Estimates for ideal, clean interfaces

compound & method & remark & work of separation [J/m²] \\
\hline
NiSi2(111) covered by Nd(0001) & ML-estimated r²SCAN+rVV10 & - & 3.47 \\
LiI(110) covered by MoP(0001) & ML-estimated r²SCAN+rVV10 & this method failed a lab check: work of separation & 0.99 \\
P-6m2 InSe(0001) on R-3m Ba2PCl(0001) & ML-estimated r²SCAN+rVV10 & - & 0.17 \\
Pm-3n Mo3Ge(100) on F-43m BeSe(100) & ML-estimated r²SCAN+rVV10 & this method failed a lab check: work of separation & 2.21 \\
ZnSnP2(100) covered by HfSe3(101) & ML-estimated r²SCAN+rVV10 & - & 0.71 \\
K2S3(100) covered by Ca2Si(011) & ML-estimated r²SCAN+rVV10 & - & 1.76 \\
AlGaN2(100) [wurtzite (11-20)] covered by Pd7Se2(10-1) & ML-estimated r²SCAN+rVV10 & this method failed a lab check: work of separation & 1.99 \\
VB(010) covered by ZrN(100) & ML-estimated r²SCAN+rVV10 & - & 2.89 \\
BaF2(110) covered by cubic BN(110) & ML-estimated r²SCAN+rVV10 & - & 0.8 \\
Nb4N5(100) covered by GdSb(100) & ML-estimated r²SCAN+rVV10 & - & 1.83 \\
Ta2Se(001) covered by Pd7Se4(100) & ML-estimated r²SCAN+rVV10 & - & 0.9 \\
P6/mmm NbB2(10-11) on P6/mmm ScB2(0001) & ML-estimated r²SCAN+rVV10 & - & 3.99 \\
TiAl-terminated antiperovskite-structured Ti3AlC(001) with an Os(0001) overlayer & ML-estimated r²SCAN+rVV10 & this method has passed no lab check, and failed one on pairs that react & 4.48 \\
Nb2Se(100) covered by MgPd(110) & ML-estimated r²SCAN+rVV10 & - & 1.82 \\
NaMgF3(010) covered by InGa3N4(010) [wurtzite (11-20)] & ML-estimated r²SCAN+rVV10 & - & 1.5 \\
LuPd(111) covered by WN(0001) & ML-estimated r²SCAN+rVV10 & - & 5.06 \\
Ta2C(01-11) covered by CoGe2(110) & ML-estimated r²SCAN+rVV10 & - & 3.61 \\
rock salt-structured TiC(001) with a TiAl(101) overlayer & ML-estimated r²SCAN+rVV10 & this method has passed no lab check, and failed one on pairs that react & 2.89 \\
AlSb(110) covered by NbIr3(110) & ML-estimated r²SCAN+rVV10 & this method failed a lab check: work of separation & 3.29 \\
Cu3PSe4(110) covered by Ni3B(001) & ML-estimated r²SCAN+rVV10 & this method failed a lab check: work of separation & 2.23 \\
HfIr3(100) covered by Ni(111) & ML-estimated r²SCAN+rVV10 & - & 5.09 \\
GdGaO3(001) covered by α-W(110) & ML-estimated r²SCAN+rVV10 & this method failed a lab check: work of separation & 2.69 \\
ThRh3(110) covered by Mo(110) & ML-estimated r²SCAN+rVV10 & - & 4.82 \\
La(111) on HfSiO4(101) (zircon structure) & ML-estimated r²SCAN+rVV10 & this method failed a lab check: a work of adhesion's change between two substrates & 1.89 \\